Estimates from a network trained on simulations for real and hypothetical materials

Compound  Method  Minimum atom–atom distance between film and substrate [Å]
film of MgWO4(110) on trigonal Pr2O3(01-11)  ML-r2SCAN+rVV10  1.88